Machine-learning estimates, not calculations

crystal & symmetry & system & functional & remark & result \\
\hline
InGaZnO$_4$ & P2/m, no. 10 & Li-As pair (LiZn–AsGa), long-range-ordered alloy & ML-estimated HSE06 & - & pair binding energy ((As$_{\mathrm{Ga}}$–Li$_{\mathrm{Zn}}$)$^{+}$ from As$_{\mathrm{Ga}}^{2+}$ + Li$_{\mathrm{Zn}}^{-}$, > 0 is attractive) 0.85 eV \\
2H-WS$_2$ & - & Na-Ga pair (Na$_{\mathrm{i}}$–Ga$_{\mathrm{W}}$) & surrogate HSE06 & shallow levels aren't counted & E$_c$ − ε(-/2-) 0.89 eV \\
wurtzite AlN & - & K-Nb pair (K$_{\mathrm{i}}$–Nb$_{\mathrm{Al}}$) & surrogate HSE06 & shallow levels aren't counted & ε(3+/2+) − E$_v$ 2.39 eV \\
rutile GeO$_2$ & P4$_2$/mnm, no. 136 & Te-La pair (TeO–LaGe) & estimated HSE06 & shallow levels aren't counted & ε(0/-) − E$_v$ 1.97 eV \\
diamond-cubic C & - & diffusion of interstitial Re, 2+ charge state & ML-r²SCAN & - & migration barrier 2.92 eV \\
cuprite Cu$_2$O & - & vacancy-N pair (VO–NO) & ML-predicted HSE06 & - & pair binding energy ((N$_{\mathrm{O}}$–Va$_{\mathrm{O}}$)$^{0}$ from N$_{\mathrm{O}}^{0}$ + Va$_{\mathrm{O}}^{0}$, > 0 is attractive) 0.08 eV \\
monoclinic HfO$_2$ & - & Mo-Mn pair (MoHf–MnHf) & ML-predicted HSE06 & - & pair binding energy ((Mn$_{\mathrm{Hf}}$–Mo$_{\mathrm{Hf}}$)$^{-}$ from Mn$_{\mathrm{Hf}}^{2-}$ + Mo$_{\mathrm{Hf}}^{+}$, > 0 is attractive) 0.72 eV \\
cubic Sc$_2$O$_3$ & Ia$\bar{3}$, no. 206 & N-F pair (NO–FO) & ML-estimated HSE06 & - & pair binding energy ((F$_{\mathrm{O}}$–N$_{\mathrm{O}}$)$^{+}$ from F$_{\mathrm{O}}^{+}$ + N$_{\mathrm{O}}^{0}$, > 0 is attractive) 0.05 eV \\
zinc-blende ZnS & - & Si-Cl pair (SiS–ClS) & ML-estimated HSE06 & - & pair binding energy ((Cl$_{\mathrm{S}}$–Si$_{\mathrm{S}}$)$^{+}$ from Cl$_{\mathrm{S}}^{+}$ + Si$_{\mathrm{S}}^{0}$, > 0 is attractive) 0.2 eV \\
2H-MoS$_2$ & P6$_3$/mmc, no. 194 & Ta-Ta pair (TaMo–TaMo) & estimated HSE06 & - & pair binding energy ((Ta$_{\mathrm{Mo}}$–Ta$_{\mathrm{Mo}}$)$^{2-}$ from Ta$_{\mathrm{Mo}}^{-}$ + Ta$_{\mathrm{Mo}}^{-}$, > 0 is attractive) -0.54 eV \\
2H-WSe$_2$ & P6$_3$/mmc, no. 194 & Cr-N pair (Cr$_{\mathrm{i}}$–N$_{\mathrm{Se}}$) & ML-HSE06 & - & pair binding energy (neutral pair from neutral constituents, > 0 is attractive) 1.85 eV \\
rutile (TiO$_2$) & - & Hf-Ga pair (HfTi–GaTi) & ML-HSE06 & shallow levels aren't counted & ε(0/-) − E$_v$ 0.34 eV \\
4H-SiC & P63mc & As on C's site next to a vacancy of C & surrogate HSE06 & - & pair binding energy ((As$_{\mathrm{C}}$–Va$_{\mathrm{C}}$)$^{-}$ from As$_{\mathrm{C}}^{+}$ + Va$_{\mathrm{C}}^{2-}$, > 0 is attractive) 2.11 eV \\
α-Al$_2$O$_3$ & - & Cu-Cu pair (Cu$_{\mathrm{i}}$–Cu$_{\mathrm{i}}$) & ML-HSE06 & - & pair binding energy ((Cu$_{\mathrm{i}}$–Cu$_{\mathrm{i}}$)$^{0}$ from Cu$_{\mathrm{i}}^{-}$ + Cu$_{\mathrm{i}}^{+}$, > 0 is attractive) 1.75 eV \\
orthorhombic NiSi & - & diffusion of Ni-site La via Ni vacancies & ML-r²SCAN & - & migration barrier 2.68 eV \\
A-La$_2$O$_3$ & - & Li-Ti pair (Li$_{\mathrm{i}}$–Ti$_{\mathrm{La}}$) & surrogate HSE06 & - & pair binding energy ((Ti$_{\mathrm{La}}$–Li$_{\mathrm{i}}$)$^{-}$ from Ti$_{\mathrm{La}}^{-}$ + Li$_{\mathrm{i}}^{0}$, > 0 is attractive) 0.5 eV \\
HfSiO4 & I41/amd & In on Si's site next to P on O's site & ML-estimated HSE06 & - & pair binding energy ((In$_{\mathrm{Si}}$–P$_{\mathrm{O}}$)$^{-}$ from In$_{\mathrm{Si}}^{-}$ + P$_{\mathrm{O}}^{0}$, > 0 is attractive) 0.53 eV \\
wurtzite GaN & - & diffusion of N-site P via N vacancies, 3+ charge state & ML-HSE06 & - & migration barrier 3.3 eV \\
baddeleyite (ZrO$_2$) & - & W-Re pair (WZr–ReZr) & ML-estimated HSE06 & shallow levels aren't counted & ε(4+/3+) − E$_v$ 2.36 eV \\
ZrSiO4 & I41/amd & C on O's site next to W on Si's site & ML-estimated HSE06 & shallow levels aren't counted & ε(+/0) − E$_v$ 2.75 eV \\
zinc-blende GaP & - & diffusion of Ga-site Be via Ga vacancies, 4- charge state & estimated r²SCAN & - & migration barrier 2.08 eV \\
ordered ferroelectric HfZrO$_4$ & - & diffusion of interstitial Ta, neutral charge state & ML-r²SCAN & - & migration barrier 2.11 eV \\
quartz (SiO$_2$) & P3$_2$21, no. 154 & H-Sr pair (H$_{\mathrm{i}}$–Sr$_{\mathrm{Si}}$) & ML-HSE06 & - & pair binding energy ((Sr$_{\mathrm{Si}}$–H$_{\mathrm{i}}$)$^{2+}$ from Sr$_{\mathrm{Si}}^{+}$ + H$_{\mathrm{i}}^{+}$, > 0 is attractive) 1.16 eV \\
MgO & Fm-3m & Nb on Mg's site next to Sc on Mg's site & ML-estimated HSE06 & - & pair binding energy (neutral pair from neutral constituents, > 0 is attractive) 0.55 eV \\